Machine-learning estimates, not calculations

polar orthorhombic HfO2, C-on-Hf substitution immediately neighbouring W on the Hf sublattice by ML-HSE06 (remark: shallow levels aren't counted) => transition level above valence band (-1/-2) 4.27 eV
alpha-quartz SiO2, complex of Mg substituting for Si and a C interstitial by estimated HSE06 (remark: shallow levels aren't counted) => thermodynamic charge transition level (+1/0) from the valence band 3.01 eV
4H-SiC [P63mc], Lu on Si's site next to Ti on Si's site by ML-HSE06 => E_B (neutral) 0.15 eV
diamond cubic Si [Fd-3m], Cu interstitial in the first coordination shell of Mn at an interstitial site by ML-estimated HSE06 => charge-conserving binding energy for Cu_i(+1) + Mn_i(0) → Cu_i–Mn_i(+1) 0.54 eV